Values estimated by a neural network for materials that may not exist (not simulated directly)

## tetragonal Cu2HgGeS4 (001) with a tetragonal NbP (001) overlayer
ML-r²SCAN+rVV10 with HSE06 band edges results
remark: this method failed a lab check
n-type SBH: 0.50 eV

## hexagonal MoS2 (0001) with a TiSi2 (021) [Cmcm] overlayer
ML-r²SCAN+rVV10 with HSE06 band edges results
remark: this method failed a lab check
n-type SBH: 0.63 eV

## cubic Mg2Sn (111) with a hexagonal MoC (10-10) overlayer
ML-r²SCAN+rVV10 with HSE06 band edges results
remark: this method failed a lab check
n-type SBH: 0.04 eV

## orthorhombic Bi2GeO5 (110) with a bcc Na (100) overlayer, lattice match 2
ML-r²SCAN+rVV10 with HSE06 band edges results
remark: this method failed a lab check
n-type SBH: 0.06 eV

## cubic ScF3 (110) with a tetragonal Ir3Si (110) overlayer, lattice match 2
ML-r²SCAN+rVV10 with HSE06 band edges results
remark: this method failed a lab check
n-type SBH: 2.87 eV

## rock-salt NiO (100) with a tetragonal YSi2 (001) overlayer
ML-r²SCAN+rVV10 with HSE06 band edges results
remark: this method failed a lab check
n-type SBH: 2.25 eV

## hexagonal MoTe2 (0001) with a C15 LuIr2 (111) overlayer
ML-r²SCAN+rVV10 with HSE06 band edges results
remark: this method failed a lab check
n-type SBH: 0.38 eV

## rhombohedral RbTbSe2 (0001) with a hexagonal CuS (0001) overlayer
ML-r²SCAN+rVV10 with HSE06 band edges results
remark: this method failed a lab check; 4f levels left out
n-type SBH: 2.57 eV

## Fd-3m YIr2(111) on F-43m GaAs(111)B
ML-r²SCAN+rVV10 with HSE06 band edges results
remark: this method failed a lab check
n-type SBH: 0.73 eV

## orthorhombic Ag2GeO3 (011) with a bcc Ta (110) overlayer
ML-r²SCAN+rVV10 with HSE06 band edges results
remark: this method failed a lab check
n-type SBH: -0.15 eV

## rhombohedral YOF (0001) with a tetragonal TaO2 (100) overlayer
ML-r²SCAN+rVV10 with HSE06 band edges results
remark: this method failed a lab check
n-type SBH: 2.11 eV

## Fd-3m Ti2C(100) on P42/mnm SnO2(100)
ML-r²SCAN+rVV10 with HSE06 band edges results
remark: this method failed a lab check
n-type SBH: -0.55 eV

## cubic TiPtSn (110) with a hexagonal Ti (0001) overlayer
ML-r²SCAN+rVV10 with HSE06 band edges results
remark: this method failed a lab check
n-type SBH: 0.68 eV

## Pm-3m TiRe(111) on R3m MoS2(0001)
ML-r²SCAN+rVV10 with HSE06 band edges results
remark: this method failed a lab check
n-type SBH: 0.59 eV

## orthorhombic AlInN2 (010) [wurtzite (10-10)] with a cubic TiN (100) overlayer
ML-r²SCAN+rVV10 with HSE06 band edges results
remark: this method failed a lab check
n-type SBH: 0.50 eV

## chalcopyrite AgInTe2 (110) with a tetragonal ZrH2 (101) overlayer
ML-r²SCAN+rVV10 with HSE06 band edges results
remark: this method failed a lab check
n-type SBH: -0.04 eV